Zr3Mg7N2 in R-3m / ML-r2SCAN meta-GGA / cohesive energy 3.8 eV/atom
BaY9As8SeS in Pmmm / ML-r²SCAN+rVV10 / cohesive energy 5.5 eV/atom
C16H22Bi3N2O20As4 in P-1 / ML-r²SCAN+rVV10 / cohesive energy 4.5 eV/atom
TlSbSe2 in P2_1/m / ML-r²SCAN+rVV10 / cohesive energy 3.0 eV/atom
BaTb2S4 in Pnma / ML-r2SCAN meta-GGA / cohesive energy 5.7 eV/atom
CrCoPa14 in Amm2 / ML-r2SCAN meta-GGA / cohesive energy 6.0 eV/atom
CaNb2Ta2O11 in R-3m / ML-r2SCAN meta-GGA / cohesive energy 6.9 eV/atom
Zr3Ta6Cr9Bi8Rh2 in R-3m / ML-r2SCAN meta-GGA / cohesive energy 4.6 eV/atom
Co6Ir2Ru3RhS16 in R3 / ML-r2SCAN meta-GGA / cohesive energy 4.6 eV/atom
Eu2PoO2 in I4/mmm / ML-r2SCAN meta-GGA / cohesive energy 5.0 eV/atom
FeCo8Pt2 in P6_3/mmc / ML-r2SCAN meta-GGA / cohesive energy 4.9 eV/atom
TiMn4CoNi2Ir2 in P4/mmm / ML-r2SCAN meta-GGA / cohesive energy 5.0 eV/atom
MgRu in C2221 / ML-r2SCAN meta-GGA / cohesive energy 4.0 eV/atom
Ni4Ga3Ge in R3 / ML-r2SCAN meta-GGA / cohesive energy 4.2 eV/atom
AgSn2TeSe2 in Cmc2_1 / ML-r²SCAN+rVV10 / cohesive energy 3.2 eV/atom
Ti5Al4Ni in P4/mmm / ML-r2SCAN meta-GGA / cohesive energy 4.7 eV/atom
La6AgTe5 in C2/m / ML-r²SCAN+rVV10 / cohesive energy 5.0 eV/atom
Y3InAs2Te2 in P3m1 / ML-r2SCAN meta-GGA / cohesive energy 4.6 eV/atom
SiC2H4F4 in P-1 / ML-r²SCAN+rVV10 / cohesive energy 4.5 eV/atom
CoNiP6 in C2/m / ML-r2SCAN meta-GGA / cohesive energy 4.1 eV/atom
PdScTe in P2_13 / ML-r²SCAN+rVV10 / cohesive energy 4.7 eV/atom
Sr13InAg6Au3 in P4mm / ML-r2SCAN meta-GGA / cohesive energy 2.7 eV/atom
Sn5Bi3 in Cmmm / ML-r²SCAN+rVV10 / cohesive energy 3.0 eV/atom
Ni4Ge3P9 in R-3 / ML-r2SCAN meta-GGA / cohesive energy 4.0 eV/atom
CaAuZn2Sn in I4mm / ML-r2SCAN meta-GGA / cohesive energy 2.8 eV/atom
Zn6Fe2Bi4O15 in P-1 / ML-r2SCAN meta-GGA / cohesive energy 4.1 eV/atom
Sr4AlIn6Pt15 in Ima2 / ML-r2SCAN meta-GGA / cohesive energy 5.0 eV/atom
Ga3NiAl3Si2 in P-62m / ML-r2SCAN meta-GGA / cohesive energy 3.8 eV/atom
La4PdZn3 in P4/mmm / ML-r2SCAN meta-GGA / cohesive energy 3.5 eV/atom
Hf8F in I4/mmm / ML-r2SCAN meta-GGA / cohesive energy 6.3 eV/atom
Hf2Se3 in P-31c / ML-r2SCAN meta-GGA / cohesive energy 5.5 eV/atom
RbNaPuCl6 in P-31c / ML-r²SCAN+rVV10 / cohesive energy 3.7 eV/atom